| formula | space group | case | theory | remark | result |
|---|---|---|---|---|---|
| triclinic CuP<sub>10</sub> | P-1, triclinic | Si incorporated on the P sublattice, Δμ at the growth limit of lowest defect ΔH<sub>f</sub> | ML-r2SCAN+rVV10 with HSE06 band edges | further charges may be stable | E<sub>form</sub> (E<sub>F</sub> at midgap) 1.0 eV |
| monoclinic FeTiSnO<sub>6</sub> | C2/c, monoclinic | - | ML-DFT-r2SCAN | - | hole effective mass m<sub>h</sub>* 2.4 m_0 |
| TiN (001)/LaGaO<sub>3</sub> (010) interface | - | - | ML-r2SCAN+rVV10 | this method failed a lab check | work of separation 2.1 J/m2 |
| cubic potassium vanadium trioxide (KVO<sub>3</sub>) | Pm-3m, cubic | - | ML-DFT-r2SCAN | without LO-TO splitting | highest optical phonon frequency at Γ 540 cm-1 |
| SiGe (87.5% Ge)/ZnSeTe (18.75% Te), pseudomorphic on Si<sub>0.5</sub>Ge<sub>0.5</sub>(001) | - | - | ML-HSE06+SOC | this method failed a lab check | E<sub>c</sub>(ZnSe<sub>0.8125</sub>Te<sub>0.1875</sub>) - E<sub>c</sub>(Si<sub>0.125</sub>Ge<sub>0.875</sub>) 0.0 eV |
| C10H8Cu3I3N2S | P-1 | N vacancy | ML-r2SCAN with HSE06 band edges | further charges may be stable | (+/0) charge transition level above the VBM 0.1 eV |
| monoclinic Ho<sub>3</sub>SbO<sub>3</sub> | C2/m, monoclinic | - | ML-DFT-r2SCAN | - | effective mass of electrons 2.6 m_0 |
| Dy3NiGaS7 | P63 | - | ML-DFT-r2SCAN | without LO-TO splitting | highest optical phonon frequency at Γ 395 cm-1 |
| amorphous As56Sb44 | - | - | an ML model of a learned potential | - | density 5.5 g/cm^3 |
| Sn (100)/Ta<sub>2</sub>O<sub>5</sub> (111) interface | - | - | ML-r2SCAN+rVV10 with HSE06 band edges | - | n-type barrier height 1.0 eV |
| tetragonal FeO(SeO<sub>4</sub>) | P4/n, tetragonal | - | ML-r2SCAN+U | - | G-modulus 29 GPa |
| LiInSe2 | Pna21 | (210) surface | ML-r2SCAN+rVV10 | - | specific surface energy 0.5 J/m2 |
| tetragonal La<sub>12</sub>Zn<sub>3</sub>In<sub>4</sub>Cu<sub>2</sub> | I4/mmm, tetragonal | - | ML-DFT-r2SCAN | - | B<sub>0</sub> 44 GPa |
| I4/mcm Zr2Si(001) on Pm-3m UO3(110) | - | - | ML-r2SCAN+rVV10 with HSE06 band edges | this method failed a lab check | n-type barrier height 0.4 eV |
| triclinic Ba<sub>2</sub>CrO<sub>5</sub> | P1, triclinic | - | ML-DFT-r2SCAN | - | B<sub>0</sub> 39 GPa |
| cubic Sn<sub>6</sub>SO<sub>8</sub> | Fm-3m, cubic | (110) facet, from the bulk band edges | ML-DFT-r2SCAN | - | E<sub>vac</sub> − E<sub>VBM</sub> 5.2 eV |